Surrogate-model predictions

formula; theory; remark; work of separation [J/m²]
strontium tungstate (001) (I41/a) deposited on Ga2AsP (001) (P-4m2) [zincblende (100)]; ML-estimated r²SCAN+rVV10; -; 0.95
potassium tetrafluoroaluminate (001) (P4/mbm) deposited on lithium triborate (100) (Pna21); ML-estimated r²SCAN+rVV10; -; 0.35
I4/mmm TiH2(112) on Pm-3m KMgF3(100); ML-estimated r²SCAN+rVV10; this method failed a lab check: work of separation; 0.72
V3Sb (100) (Pm-3n) deposited on dinickel germanide (001) (Pnma); ML-estimated r²SCAN+rVV10; -; 4.17
Fm-3m Co2MnSi(110) on R-3m PtCoO2(01-12); ML-estimated r²SCAN+rVV10; -; 2.76
Pm-3m Cu3Au(100) on Fm-3m Ac(110); ML-estimated r²SCAN+rVV10; -; 2.52
silicon disulfide (110) (Ibam) deposited on gallium phosphide (110) (F-43m); ML-estimated r²SCAN+rVV10; -; 0.18
scandium (0001) on top of nickel monosilicide (210) (MnP type); ML-estimated r²SCAN+rVV10; this method has passed no lab check, and failed one on pairs that react; 3.79
Fm-3m CoSi2(111) on P63/mmc Hf(10-10); ML-estimated r²SCAN+rVV10; -; 4.03
YGe3 (010) (Cmcm) deposited on ZrNi3 (10-10) (P63/mmc); ML-estimated r²SCAN+rVV10; -; 3.38
Pm-3n V3Sb(111) on P42/nmc HfO2(101); ML-estimated r²SCAN+rVV10; this method failed a lab check: work of separation; 2.11
LaZn (110) (Pm-3m) deposited on zirconia (110) (Pca21); ML-estimated r²SCAN+rVV10; this method failed a lab check: work of separation; 2.68
I4/mmm Pr2O2Te(103) on Ia-3d Gd3Ga5O12(110); ML-estimated r²SCAN+rVV10; -; 1.48
potassium arsenide (10-10) (P63/mmc) deposited on Ag2BaS2 (0001) (P-3m1); ML-estimated r²SCAN+rVV10; -; 0.87
ScRh3 (100) (Pm-3m) deposited on lithium fluoride (100) (Fm-3m); ML-estimated r²SCAN+rVV10; this method failed a lab check: work of separation; 0.85
tungsten (110) (Im-3m) deposited on Ca3SiO (110) (Pnma); ML-estimated r²SCAN+rVV10; this method failed a lab check: work of separation; 1.99